A machine-learned model estimated all of the following values to approximate the stated functional; they are not calculations or measurements. Some random noise has been added.

Estimated DFT (r2SCAN) predicts the interface segregation energy (lowest-energy interface site minus semiconductor bulk site) for one B atom in an interstitial position located at the Ge(110)/Ni₃Si boundary (remark: an idealized interface) to be about -3.1 eV.
System: the N-on-Si substitution at an interface site in the VNi₂Ga (relaxed from COD 1522462)/SiGe(110) stack (remark: an idealized interface); functional: estimated DFT (r2SCAN); dopant segregation energy: about -1.7 eV.
Using estimated DFT (r2SCAN), we find that the interface segregation energy for one Nb atom in an interstitial position at the interface between In and Si(111) (remark: an idealized interface) is -1.0 eV.
Modelling the Zn-on-Si substitution at the buried interface of ScGa₂ (relaxed from COD 1523235)-covered Si(001) (remark: an idealized interface) with estimated DFT (r2SCAN), one finds that the energy of segregation (dopant at the optimal interface site minus dopant in the semiconductor) is -2.4 eV.
In the case of LaZn (relaxed from COD 9008827) on Si(001) with a single Pt interstitial at the interface (remark: an idealized interface), the bulk-to-interface segregation energy from estimated DFT (r2SCAN) is about -2.85 eV.
Q: What is the estimated DFT (r2SCAN) segregation energy (negative when the best interface site is more stable than a site inside the semiconductor) for the Al_i defect at the interface of YGe on Si(001) (remark: an idealized interface)? A: -2.4 eV.
For substitutional In on the Si site at the interface of Si₃Ge(001) with an overlayer of Y₂Zr₂O₇ (remark: an idealized interface; a learned potential made the glass), the interfacial dopant segregation energy at the estimated DFT (r2SCAN) level of theory is about -0.62 eV.
In estimated DFT (r2SCAN), the segregation energy (minimum dopant energy over interface sites minus its energy within the semiconductor) associated with an extra W atom between lattice sites at the buried interface of IrGe (MnP type)-covered Si(111) (remark: an idealized interface) is -1.78 eV.
Within estimated DFT (r2SCAN), the best-site segregation energy (interface minus semiconductor interior) for C occupying one Si site at the interface that SiGe(001) forms with GdSi (remark: an idealized interface) comes to -2.85 eV.
Based on estimated DFT (r2SCAN), the segregation energy (negative when the best interface site is more stable than a site inside the semiconductor) for the Li (bcc)/Si(111) interface with the As_Si substitutional defect (remark: an idealized interface) is estimated at about -1.1 eV.
The estimated DFT (r2SCAN) best-site segregation energy for one Hf atom in an interstitial position at the interface of SiGe(001) with an overlayer of Be (remark: an idealized interface) is -2.74 eV.
Evaluating the segregation energy per atom (most stable interface position minus a position inside the semiconductor) for the Li_i defect at the ScSi (CrB type)/Si(111) interface (remark: an idealized interface) with estimated DFT (r2SCAN) gives -0.3 eV.
